Rough figures, taken from calculations and perturbed at random

approximate HSE06 gives N on O moving with a neighbouring V_O with charge +1 in wurtzite BeO a migration energy (within the (0 0 1) plane) of 2.68 eV.